Formula; Symmetry; Theory; Remark; Result
CuAu₃C₃NO₈F₁₂; P312, trigonal; ML-HSE06+D3; -; predicted band gap 3.15 eV
Ru₇B₃(101̄0) [P6₃mc] on GeSe(100) [Pnma]; -; ML-r2SCAN+rVV10 with HSE06 band edges; this method failed a lab check; electron barrier 0.51 eV
ZnIn₄Al₂P₄Se₄ (110) surface; I4̄m2, tetragonal; ML-r2SCAN+rVV10; -; ionization potential 5.73 eV
YAg(100) [Pm3̄m] on MnSe(100) [Fm3̄m]; -; ML-r2SCAN+rVV10 with HSE06 band edges; this method failed a lab check; electron barrier 0.77 eV
C₆H₄NaNO₂; P2₁/c, monoclinic; ML-r2SCAN+rVV10; -; mean electron mass 5.7 electron masses
ordered Mg₀.₅Zn₀.₅Ru; P4/mmm, tetragonal; ML-r2SCAN meta-GGA; -; plasma frequency 5.49 eV
La in Mo at 550 K; -; ML-r2SCAN meta-GGA; -; free energy of segregation to grain boundaries -2.16 eV
amorphous Hf₀.₅₄Y₀.₁₈Si₀.₁₅Sc₀.₁₃O₁.₈₄₅; -; ML-r2SCAN+rVV10; a learned potential made the glass; density 7.06 g/cm³